* Sb (No. 166), dilute limit of Se doping: ML-r2SCAN+rVV10 dissolution energy from the elemental solute -0.07 eV
* Au3RhSb2 (No. 55), (0 4 1) slab: ML-r2SCAN+rVV10 E_surf 0.89 J m-2
* Fm-3m AgBr(100) on Pnma BaCu2Se2(100): ML-r2SCAN+rVV10 (remark: this method failed a lab check) separation work 0.92 J m-2
* Fr3RbV4S12 (R3m): ML-r2SCAN CBM effective mass 4.7 m_e
* bilayer of YOBr: ML-r2SCAN+rVV10 (remark: this method failed a lab check) interfacial work of separation 0.242 J m-2
* GaO4V (No. 137), O interstitial (O_i): ML-HSE06 (remark: further charges may be stable) ε(−/0) − Ev 2.82 eV
* Be3PSb (No. 156), temperature: 300: ML-r2SCAN+rVV10 isotopically pure average lattice thermal conductivity at 300 K (r2SCAN, BTE) 10.9 W m-1 K-1
* PRhTi (No. 62), (1 0 0) slab: ML-r2SCAN E_surf 2.42 J m-2